Surrogate-model predictions

Within ML-predicted r2SCAN+rVV10, tetragonal CoPt (101) on body-centered tetragonal In (101) is found to have a work of separation of 2.28 J/m².
Within ML-predicted r2SCAN+rVV10, monoclinic PbTi3O7 (100) on trigonal Mg3Nb6O11 (11-20) is found to have a work of separation of 1.99 J/m².
Within ML-predicted r2SCAN+rVV10, monoclinic Ni5Ge3 (110) on cubic BP (111)B (remark: this method failed a lab check: work of separation) is found to have a work of separation of 3.07 J/m².
orthorhombic Mo2C (010) on B2 TbMg (100) was studied in ML-predicted r2SCAN+rVV10, where its work of separation equals 3.62 J/m².
Within ML-predicted r2SCAN+rVV10, fcc Pd (111) on zinc-blende BeTe (110) (remark: this method failed a lab check: work of separation) is found to have a work of separation of 1.89 J/m².
rhombohedral Al4C3 (0001) on tetragonal BaTiO3 (100) was studied in ML-predicted r2SCAN+rVV10, where its work of separation equals 1.76 J/m².
orthorhombic Y4C5 (010) on pyrochlore Bi2Ru2O7 (111) was studied in ML-predicted r2SCAN+rVV10, where its work of separation equals 3.81 J/m².
α-Al (111) on rhombohedral La4Ti3O12 (0001) was studied in ML-predicted r2SCAN+rVV10 (remark: this method failed a lab check: work of separation), where its work of separation equals 1.1 J/m².
Within ML-predicted r2SCAN+rVV10, tetragonal Nb4O5 (201) on cubic CoGa (111) is found to have a work of separation of 2.96 J/m².
cubic ScPt3 (110) on orthorhombic Sb2S3 (100) was studied in ML-predicted r2SCAN+rVV10 (remark: this method failed a lab check: work of separation), where its work of separation equals 1.8 J/m².
trigonal ZrTe2 (0001) on hexagonal TaSi2 (0001) was studied in ML-predicted r2SCAN+rVV10, where its work of separation equals 0.9 J/m².
Within ML-predicted r2SCAN+rVV10, rhombohedral NiS (11-20) on hexagonal Nb3Se4 (11-20) is found to have a work of separation of 0.79 J/m².
hexagonal Mo2GaC (0001) on monoclinic Pd7Se2 (001) was studied in ML-predicted r2SCAN+rVV10, where its work of separation equals 3.9 J/m².
Within ML-predicted r2SCAN+rVV10, orthorhombic LaGaO3 (100) on cubic LaN (100) is found to have a work of separation of 1.03 J/m².
Within ML-predicted r2SCAN+rVV10, P2/c MgWO4(010) on C2/m HgCdO2(11-1) is found to have a work of separation of 0.84 J/m².
Within ML-predicted r2SCAN+rVV10, cubic Ta3Al2C (110) on antifluorite K2Te (110) (remark: this method failed a lab check: work of separation) is found to have a work of separation of 0.99 J/m².
Within ML-predicted r2SCAN+rVV10, η′-Cu6Sn5 (110) on tetragonal NbP (001) is found to have a work of separation of 3.27 J/m².
Within ML-predicted r2SCAN+rVV10, tetragonal BaTiO3 (110) on orthorhombic Na2S5 (110) is found to have a work of separation of 0.54 J/m².
hcp Os (0001) on tetragonal HfO2 (101) was studied in ML-predicted r2SCAN+rVV10 (remark: this method failed a lab check: work of separation), where its work of separation equals 1.63 J/m².
Within ML-predicted r2SCAN+rVV10, tetragonal BaTe3 (001) on orthorhombic SiS2 (010) is found to have a work of separation of 0.16 J/m².
Within ML-predicted r2SCAN+rVV10, P6/mmm YGa2(0001) on R-3m LiPb(11-20) is found to have a work of separation of 1.74 J/m².
cuprite Cu2O (110) on tetragonal K2UO4 (001) was studied in ML-predicted r2SCAN+rVV10, where its work of separation equals 1.01 J/m².
fcc Co (111) on cubic GaN (111)A was studied in ML-predicted r2SCAN+rVV10 (remark: this method failed a lab check: work of separation), where its work of separation equals 3.83 J/m².
Within ML-predicted r2SCAN+rVV10, cubic ScSe (100) on cubic PbTiO3 (110) (remark: this method failed a lab check: work of separation) is found to have a work of separation of 1.77 J/m².
Within ML-predicted r2SCAN+rVV10, tetragonal ZnP2 (001) on tetragonal HfO2 (100) is found to have a work of separation of 0.74 J/m².
Within ML-predicted r2SCAN+rVV10, cubic ZnSe (110) on cubic InP (110) is found to have a work of separation of 1.36 J/m².
Ce (111)/B-terminated aluminium diboride-type MgB2 (10−14) was studied in ML-predicted r2SCAN+rVV10 (remark: this method has passed no lab check, and failed one on pairs that react), where its work of separation equals 2.7 J/m².
Within ML-predicted r2SCAN+rVV10, Cmcm TiSi2(021) on Fm-3m Pb(100) is found to have a work of separation of 1.27 J/m².
Within ML-predicted r2SCAN+rVV10, Pm-3m ScPd3(110) on Cc Cu2SiSe3(010) (remark: this method failed a lab check: work of separation) is found to have a work of separation of 2.27 J/m².
Within ML-predicted r2SCAN+rVV10, tetragonal NbTe4 (110) on cubic antiperovskite Ca3PN (110) (remark: this method failed a lab check: work of separation) is found to have a work of separation of 0.79 J/m².
hexagonal MoC (11-20) on tetragonal SrNb4O6 (001) was studied in ML-predicted r2SCAN+rVV10, where its work of separation equals 1.8 J/m².
hexagonal WB2 (0001) on orthorhombic Sb2S3 (100) was studied in ML-predicted r2SCAN+rVV10 (remark: this method failed a lab check: work of separation), where its work of separation equals 2.76 J/m².